Ga4Sb2SnTe [#121], neutral Te vacancy, under tellurium-rich conditions | ML-r2SCAN meta-GGA | E_f: 3.3 eV
a-Si79C10B7Ca4 (mass density 2.199 g cm⁻³) | ML-r2SCAN+rVV10 (remark: a learned potential made the glass) | Young's modulus (Y): 112 GPa
BiLa2Pd9 [#123] | ML-r2SCAN meta-GGA | bare plasma frequency ω_pl: 3.0 eV
Mg(10-10)–ML BiOCl interface | ML-r2SCAN+rVV10 with HSE06 band edges (remark: this method failed a lab check) | barrier height Φ_Bn: -0.5 eV
Co9Cu6Nd8O41Sr6 [#1] | ML-HSE06 hybrid DFT | hole effective mass: 1.0 m_0
a-Sn31Si16Ge29Se24 | ML-r2SCAN with HSE06's shift (remark: a learned potential made the glass; this method failed a lab check) | predicted Tauc optical gap: 0.4 eV
Sr3Zn2 [#127] | ML-r2SCAN meta-GGA | predicted E_g: 0.0 eV
As(0001) [R-3m]/AlP(111)A [F-43m] contact | ML-r2SCAN+rVV10 with HSE06 band edges (remark: this method failed a lab check) | barrier height Φ_Bn: 0.9 eV
Cr3OsSb2Sc3 [#82] | ML-r2SCAN meta-GGA | bare plasma frequency ω_pl: 1.5 eV
CuInSeS [Cc], N on S's site | ML-DD-RSH-CAM (remark: further charges may be stable) | acceptor ionization energy (0/1-): 0.9 eV
Ga2LaN3 [#36], temperature: 300 | ML-r2SCAN+rVV10 | lattice contribution to the thermal conductivity at 300 K (directional average, single isotope per element, r2SCAN + BTE): 9 W/m-K
6H-SiC(0001) contacted by Ni | ML-r2SCAN with HSE06 band edges (remark: this method failed a lab check) | barrier height Φ_Bn: 1.4 eV
O13Ta2Ti4 [#46] | ML-HSE06, on the structure from r2SCANh | HSE06 electronic dielectric constant: 5.4
Mg2Ni5O7 [I4/mmm], (001) surface | ML-RPBE | DFT (RPBE) adsorption energy for H*: 0.7 eV
O13Rb2Ti6 [#12] | ML-r2SCAN meta-GGA | m_e*: 5 m_0
FeGeLi [#216], (110) surface | ML-r2SCAN meta-GGA | surface energy σ: 0.9 J m⁻²